Wherever a method is named below, the value is a machine-learned estimate of what it would give, not a calculation or measurement. Some random noise has been added.

The ML-HSE complex binding energy (positive if bound) for neutral defects for the carbon–carbon complex (C_As–C_B) in cubic boron arsenide (F-43m, #216) is about 1.4 eV.
Applied to a substitutional S impurity at the As site next to a substitutional S impurity at the As site in cubic boron arsenide, ML-HSE gives the E_b (neutral defects, > 0 is attractive) as about 1.0 eV.
The table lists the ML-HSE E_b (energy cost of separating the pair) for neutral defects for Bi on O's site next to interstitial Ru in rhombohedral LaAlO3 (R-3c) as 2.96 eV.
Evaluating the complex binding energy for neutral defects (energy released on pairing) for a complex of a carbon substitutional on oxygen and a chlorine substitutional on oxygen (CO–ClO) in tetragonal germanium dioxide with ML-HSE gives 2.16 eV.
For the binding energy (positive if they attract) (between neutral defects) of a bromine atom occupying an oxygen lattice site complexed with a germanium atom occupying a tin lattice site in rutile SnO2 (P42/mnm, No. 136), ML-HSE yields 1.2 eV.
If you need the binding energy of the complex (neutral pair from neutral constituents, energy released on pairing) for a pair made of a Te atom occupying a P lattice site and the W interstitial in GaP, ML-HSE gives -0.19 eV.
In ML-HSE, the binding energy (positive means attraction) for neutral defects associated with the H–Fe complex (H_O–Fe_i) in monoclinic Ga2O3 is 1.55 eV.
